Estimates, from a fitted model

Columns: ML-estimated direct gap [electron-volts]; ML-estimated compression modulus [GPa]; ML-estimated enthalpy of formation [eV/atom]
Tl2.4Cs1.6HgBr6 = 3.21 13.9 -1.13
Sb9S14 = 1.76 27.0 -0.29
Cr5GeS5 = 1.18 66 -0.76
Sn0.97Ge0.03Se = 0.97 33.4 -0.44
SB2 = 3.23 128 -0.43
La12AlH3Sn3O24 = 4.21 96 -3.13
BaDyCuSe3 = 2.14 49.9 -1.79
Al2Tl2SeO3 = 2.71 50.0 -1.99
FeF = 3.20 94 -1.75
InP2C6Cl3F18 = 5.52 8.7 -1.76
BeS6V2 = 1.17 34.7 -0.89
BiO0.68Te0.32I = 1.33 31.9 -0.76
germanium monoxide = 3.17 39.6 -1.41
Mg3Zn11TeS13 = 3.53 71 -1.14
IrSn0.94Se1.06 = 1.11 137 -0.47
La12Al6ZnO28 = 6.03 120 -3.64
Al2SeO2 = 4.11 93 -2.66
Tl7Se4 = 0.44 20.4 -0.32
LiAg3F4 = 3.64 60 -1.58
K0.02Nb4Ag1.98O11 = 3.27 143 -2.39
BiSF = 2.36 47.4 -1.30
BSb2As3 = 0.82 55 0.00
InAg2BiI8 = 2.06 14.7 -0.44
F-43m GaP0.9Bi0.1 = 1.71 84 -0.45